Values estimated by a neural network (not simulated directly):

At the ML-r2SCAN+rVV10 level, Sb2Te2Se(0001) covered by W5Si3(110) (remark: this method failed a lab check) shows a W_sep of 1.53 J/m².
At the ML-r2SCAN+rVV10 level, Au(111) covered by ZrTe2(0001), lattice match 2 (remark: this method failed a lab check) shows a W_sep of 0.83 J/m².
At the ML-r2SCAN+rVV10 level, HoMg(100) covered by In(101), lattice match 4 (remark: this method failed a lab check) shows a W_sep of 2.33 J/m².
According to ML-r2SCAN+rVV10, BiNb8O7(010) [Cmmm] covered by CuGaS2(101) (remark: this method failed a lab check) has a W_sep of 1.08 J/m².
At the ML-r2SCAN+rVV10 level, R-3c Ga2O3(10-11) on Ibam SiS2(010) (remark: this method failed a lab check) shows a W_sep of 0.31 J/m².
According to ML-r2SCAN+rVV10, KDyS2(10-11) covered by CdCl2(0001) (remark: this method failed a lab check) has a W_sep of 0.17 J/m².
According to ML-r2SCAN+rVV10, Fm-3m K2Se(111) on P4/nmm LaCuOS(001) (remark: this method failed a lab check) has a W_sep of 0.85 J/m².
According to ML-r2SCAN+rVV10, I-42d AgGaTe2(110) on Fm-3m Al(111) (remark: this method failed a lab check) has a W_sep of 0.85 J/m².
According to ML-r2SCAN+rVV10, Cmcm Hf3AlN(010) on P63/mmc LiNbO2(0001) (remark: this method failed a lab check) has a W_sep of 0.99 J/m².
At the ML-r2SCAN+rVV10 level, CoGe(100) covered by Mg(10-11) (remark: this method failed a lab check) shows a W_sep of 2.32 J/m².
At the ML-r2SCAN+rVV10 level, SrF2(110) covered by RbI(110), lattice match 4 (remark: this method failed a lab check) shows a W_sep of 0.35 J/m².
According to ML-r2SCAN+rVV10, Ca2Si(001) covered by CaF2(111) (remark: this method failed a lab check) has a W_sep of 0.54 J/m².
According to ML-r2SCAN+rVV10, Fm-3m LaH2(111) on Cmc21 ZrGeTe4(010) (remark: this method failed a lab check) has a W_sep of 1.07 J/m².
At the ML-r2SCAN+rVV10 level, Ni3P(110) covered by YbSi2(11-20) (remark: this method failed a lab check) shows a W_sep of 2.40 J/m².
According to ML-r2SCAN+rVV10, I-43m Li3NbO4(100) on Pm-3m Ca3SnO(110) (remark: this method failed a lab check) has a W_sep of 0.73 J/m².
According to ML-r2SCAN+rVV10, CuInSe2(101) covered by Rh(111) (remark: this method failed a lab check) has a W_sep of 2.00 J/m².
At the ML-r2SCAN+rVV10 level, Pm-3m TmIn3(100) on Amm2 BaTiO3(100) (remark: this method failed a lab check) shows a W_sep of 2.21 J/m².
According to ML-r2SCAN+rVV10, P-3m1 MgBr2(0001) on P-62m NaO(0001) (remark: this method failed a lab check) has a W_sep of 0.22 J/m².
According to ML-r2SCAN+rVV10, monoclinic MoTe2(001) covered by Ta5Si3(101) (remark: this method failed a lab check) has a W_sep of 1.52 J/m².
At the ML-r2SCAN+rVV10 level, I4/m Nb5Te4(110) on Fm-3m MgO(100) (remark: this method failed a lab check) shows a W_sep of 0.40 J/m².
At the ML-r2SCAN+rVV10 level, NbAs(001) covered by Cs(110) (remark: this method failed a lab check) shows a W_sep of 1.05 J/m².
At the ML-r2SCAN+rVV10 level, CaHI(001) covered by CrCl3(0001) (remark: this method failed a lab check) shows a W_sep of 0.19 J/m².
According to ML-r2SCAN+rVV10, C2/m AlWO4(20-1) on Pm-3m SrTiO3(100) (remark: this method failed a lab check) has a W_sep of 0.95 J/m².
According to ML-r2SCAN+rVV10, MgGeP2(001) covered by A15 W(110) (remark: this method failed a lab check) has a W_sep of 3.89 J/m².